Estimates, from a fitted model

Columns: ML-estimated energy gap [eV]; ML-estimated energy of formation [eV/atom]; ML-estimated Debye temperature [K]; ML-estimated bulk modulus [GPa]; ML-estimated thermal conductivity [W/(m K)]
Cd2HoRbSe2S2 is 2.54 -1.4 200 39 1.34
Cu0.75Ag0.188Rb0.012InTe2 is 0.96 -0.33 185 40 1.74
InSb3Br12 is 2.75 -0.72 124 12 0.363
Na1.9Br0.1LiGaH6 is 4.43 -0.24 403 22 2.03
Sc2ZnTe4 (Fd-3m) is 0.63 -1.2 210 51 1.53
ZrSc2Se5 is 0.94 -1.8 270 54 1.78
Sb2Se2.76S0.24 is 1.16 -0.26 176 29 0.79
Ba2As0.1Bi1.9Se5 is 0.93 -1.2 186 39 0.58
CsNa0.8K1.2Sb is 0.91 -0.54 149 16 0.51
MoTaRbO6 is 3.25 -2.5 321 72 1.74
Sc4MgS7 is 2.51 -2.1 386 79 3.45
WRb2I3Cl3 is 1.19 -1.2 118 14 0.73
CuCl0.04Br1.96 is 1.57 -0.48 140 13 1.83
CdBH3O4 is 4.68 -1.6 365 51 2.09
EuK4P2O8 is 3.28 -2.7 346 49 1.65
In13Cs3S21 is 2.32 -0.9 214 40 1.22